Crystal  Functional  Remark  Ec − EF at the interface [eV]
MoSi2 (110) contact to 1L WSe2  ML-r2SCAN+rVV10 with HSE06 band edges  this method failed a lab check  0.6
ZrSiSe contact to 1L GeSe  ML-r2SCAN+rVV10 with HSE06 band edges  this method failed a lab check  1.5
TiN (110) contact to 1L MoSe2  ML-r2SCAN+rVV10 with HSE06 band edges  this method failed a lab check  0.4
Ru (0001) contact to 1L PdSe2  ML-r2SCAN+rVV10 with HSE06 band edges  this method failed a lab check  1.1
Mo (111) contact to 1L TiS3  ML-r2SCAN+rVV10 with HSE06 band edges  this method failed a lab check  0.0
monolayer BiOBr on NiSi2(110)  ML-r2SCAN+rVV10 with HSE06 band edges  this method failed a lab check  -0.2
CuZn (110) contact to 1L BiOI  ML-r2SCAN+rVV10 with HSE06 band edges  this method failed a lab check  -0.3
monolayer GaTe on Os(10-10)  ML-r2SCAN+rVV10 with HSE06 band edges  this method failed a lab check  0.9
Al (100) contact to 1L GaS  ML-r2SCAN+rVV10 with HSE06 band edges  this method failed a lab check  0.8
graphite contact to 1L SnO  ML-r2SCAN+rVV10 with HSE06 band edges  this method failed a lab check  2.4
TiC (100) contact to 1L SnSe2  ML-r2SCAN+rVV10 with HSE06 band edges  this method failed a lab check  0.1
monolayer α-In2Se3 (octahedral In down) on Cd(0001)  ML-r2SCAN+rVV10 with HSE06 band edges  this method failed a lab check  -0.6
monolayer ZrSe2 on NbS2  ML-r2SCAN+rVV10 with HSE06 band edges  this method failed a lab check  1.0
monolayer GaS on NbC(100)  ML-r2SCAN+rVV10 with HSE06 band edges  this method failed a lab check  0.3
monolayer HfSe2 on AuAl2(111)  ML-r2SCAN+rVV10 with HSE06 band edges  this method failed a lab check  0.2
IrTe2 contact to 1L HfSe2  ML-r2SCAN+rVV10 with HSE06 band edges  this method failed a lab check  0.3
Sb (01-12) contact to 1L SnS2  ML-r2SCAN+rVV10 with HSE06 band edges  this method failed a lab check  0.2
monolayer WS2 on In(101)  ML-r2SCAN+rVV10 with HSE06 band edges  this method failed a lab check  0.3
monolayer MoSe2 on HfSiS  ML-r2SCAN+rVV10 with HSE06 band edges  this method failed a lab check  1.0
As (01-12) contact to 1L Bi2Te3  ML-r2SCAN+rVV10 with HSE06 band edges  this method failed a lab check  -0.5
monolayer WSSe (S side down) on Ta(110)  ML-r2SCAN+rVV10 with HSE06 band edges  this method failed a lab check  0.7
ZrTe2 contact to 1L WSi2N4  ML-r2SCAN+rVV10 with HSE06 band edges  this method failed a lab check  2.0
monolayer MoSe2 on Cd(10-10)  ML-r2SCAN+rVV10 with HSE06 band edges  this method failed a lab check  0.5
TiC (100) contact to 1L GaTe  ML-r2SCAN+rVV10 with HSE06 band edges  this method failed a lab check  0.9
V (100) contact to 1L h-BN  ML-r2SCAN+rVV10 with HSE06 band edges  this method failed a lab check  2.0
monolayer MoSSe (Se side down) on NbN(100)  ML-r2SCAN+rVV10 with HSE06 band edges  this method failed a lab check  0.4
monolayer HfS2 on MoSi2(110)  ML-r2SCAN+rVV10 with HSE06 band edges  this method failed a lab check  0.3
Pt (111) contact to 1L arsenene  ML-r2SCAN+rVV10 with HSE06 band edges  this method failed a lab check  0.9
monolayer BiOBr on graphite  ML-r2SCAN+rVV10 with HSE06 band edges  this method failed a lab check  -0.2
Zr (0001) contact to 1L ZrS2  ML-r2SCAN+rVV10 with HSE06 band edges  this method failed a lab check  0.6
PdTe2 contact to 1L WSSe (Se side down)  ML-r2SCAN+rVV10 with HSE06 band edges  this method failed a lab check  1.4